Machine-learning estimates for known or invented materials:

When Sr2SiO4 (space group Pna21, #33) is calculated with ML-r2SCAN meta-GGA, the total integrated IR intensity is 4321 km/mol.

We ran ML-r2SCAN meta-GGA on Al21In3IrPt7 (space group Im-3) and found that its DOS at EF is 0.349 per eV per atom.

We ran ML-r2SCAN meta-GGA on RbBa2HfO4F (space group I4/mcm, #140) (at T = 300 K) and found that its lattice thermal conductivity along the c axis is 1.59 W/m·K.

We ran ML-r2SCAN meta-GGA on Na3Fe2GaO6 (space group P21, #4) and found that its cohesive energy is 4.53 eV atom⁻¹.

We ran ML-r²SCAN shifted to the HSE06 gap on Zr3AlTl2OF15 (space group R-3m, #166) and found that its direct optical absorption onset E_onset at 1 μm⁻¹ is 6.37 eV.

When FeTa2Te6 (space group Cm, #8) is calculated with ML-r²SCAN+rVV10 and r²SCAN, the largest effective transverse piezoelectric coefficient of a clamped film is 0.48 C/m².

We ran ML-r²SCAN+rVV10 on Tb7AlBr12 (space group R-3, #148) and found that its mean sound velocity vm is 1.80 km s⁻¹.

We ran ML-r²SCAN+rVV10 on TlTaW2Te6 (space group P-62m, #189) and found that its energy spacing of the two uppermost valence bands is 0.107 eV.

We ran ML-r²SCAN+rVV10 on hexagonal MgTe (11-20) on palmierite-type Ba3P2O8 (01-15) and found that its interface dipole is 1.55 eV.

When Cd24H40O2 (space group P-1, #2) is calculated with ML-r²SCAN+rVV10, the elastic stiffness C13 is 32 GPa.

When Mg3Al2S6 (space group R3, #146) (at T = 300 K) is calculated with ML-r²SCAN+rVV10, the median mean free path of heat-carrying phonons is 74 nm.

When C16H16BrNO5 (space group P21, #4) (at T = 300 K) is calculated with ML-r2SCAN meta-GGA, the 100 × τ_4ph⁻¹/τ_total⁻¹ for heat-carrying modes is 19.6.